Estimates, from a fitted model

For each compound: ML-estimated Debye temperature [kelvin]; ML-estimated polycrystalline Young's modulus [GPa]; ML-estimated highest optical phonon frequency [wavenumbers]; ML-estimated α_L [×10⁻⁶ K⁻¹]; ML-estimated ΔH_f [eV/at.]
CeMgSb, 240, 76, 230, 13.7, -0.9
Pd0.31Rh0.69, 430, 290, 240, 9.3, 0.01
EuIr2, 220, 180, 180, 10.3, -0.58
CPt2Y, 280, 170, 650, 9.8, -0.68
SnBi4Se7, 170, 52, 180, 15.7, -0.34
Cs3Fe2Se4, 140, 22, 290, 25.1, -1.0
N3TiVZr, 710, 380, 610, 9.1, -1.6
trigonal B0.2C0.8N (No. 164), 490, 59, 2300, 12.4, 0.25
Al2CNa3, 370, 48, 680, 26.7, 0.04
ZrNi2C2, 490, 230, 870, 9.3, -0.40
Fe3P2Se2Sr2, 300, 100, 350, 14.3, -1.1
Ag2BaO2Se2Sn, 190, 52, 520, 15.3, -1.3
Ca0.25Co0.75O, 460, 160, 560, 13.2, -1.8
AsCdK, 220, 47, 180, 24.1, -0.50
ZnAg2In, 180, 59, 150, 25.2, -0.06
Bi4Gd3Pt3, 180, 90, 160, 11.5, -0.9
Ag3Sc0.18Ga0.82, 230, 90, 200, 20.0, -0.09
GeBi, 160, 56, 170, 16.8, 0.00
monoclinic C2O2Pd (No. 9), 220, 27, 2100, 16.9, -0.55
RuSi3Sr2, 330, 100, 430, 12.1, -0.57
ZrS1.6Se0.4, 260, 63, 330, 13.2, -1.7
Cr4LuRh, 360, 180, 320, 9.6, -0.14
cubic Re0.92Mo0.08 (No. 217), 370, 410, 190, 6.3, 0.01
CdSb2Sn, 200, 48, 190, 5.8, -0.05
LiS2, 380, 54, 520, 24.0, -0.75
tetragonal LaP2Rh2 (No. 129), 350, 190, 380, 12.6, -1.2
Sr2CuTe0.56W0.44O6, 400, 150, 810, 11.0, -2.3
Nb0.79Mo0.21B2, 840, 535, 830, 7.3, -0.67
Mg0.9Cd2.1Sb1.4925Bi0.4975Te0.01, 160, 38, 190, 18.7, -0.19
FeGdYb4, 140, 38, 160, 20.1, -0.08
As3Mn4, 290, 100, 260, 20.6, -0.32
Hf3Pt7, 270, 230, 170, 8.7, -1.1